Output of a DFT surrogate for materials that may not exist (not calculations)

[ML-DFT (PBEsol)] HgBi2B8PtN9 (Cm): predicted electronic band gap = 0.0 eV